Machine-learning estimates, not calculations

* I4/mcm Mo2B(211) on Fm-3m BaO(100): estimated r²SCAN+rVV10 (remark: this method failed a lab check: work of separation) W_sep 1.6 J/m²
* film of α-Po(100) on tetragonal NbAs(001): estimated r²SCAN+rVV10 W_sep 2.92 J/m²